# Neural-network predictions (not simulated directly)

ML-r2SCAN+rVV10 run on Sr(111) on LiGaO2(100) (β-NaFeO2 structure) (remark: this method failed a lab check) finished: interfacial cleavage energy = 2.13 J/m2
ML-DFT (r2SCAN) run on largely disordered Au3Hf gate on a-HfO2 (remark: a learned potential made the glass; this method failed a lab check) finished: metal gate effective work function = 3.94 eV